Task: estimate the ML-r²SCAN result for Ge<sub>3</sub>NiSc<sub>3</sub> (C2/m, #12).
Answer: absorption of a small sphere in water (400 to 700 nm) 14 μm²/μm³